1L-SnSe2/NiSi2(110) interface
functional: ML-r2SCAN+rVV10 with HSE06 band edges
remark: this method failed a lab check
electron barrier: 0.12 eV

1L-MoSSe (S side down)/Nb2CS2 interface
functional: ML-r2SCAN+rVV10 with HSE06 band edges
remark: this method failed a lab check
electron barrier: 1.20 eV

1L-GaTe/Rh(110) interface
functional: ML-r2SCAN+rVV10 with HSE06 band edges
remark: this method failed a lab check
electron barrier: 0.86 eV

monolayer ZrSe2 on V(110)
functional: ML-r2SCAN+rVV10 with HSE06 band edges
remark: this method failed a lab check
electron barrier: 0.38 eV

monolayer SnS on Zr(0001)
functional: ML-r2SCAN+rVV10 with HSE06 band edges
remark: this method failed a lab check
electron barrier: 1.06 eV

1L-TiS3/Ni(100) interface
functional: ML-r2SCAN+rVV10 with HSE06 band edges
remark: this method failed a lab check
electron barrier: 0.11 eV

1L-InSe/Mo(110) interface
functional: ML-r2SCAN+rVV10 with HSE06 band edges
remark: this method failed a lab check
electron barrier: 1.00 eV

1L-TiS3/Zn(0001) interface
functional: ML-r2SCAN+rVV10 with HSE06 band edges
remark: this method failed a lab check
electron barrier: 0.22 eV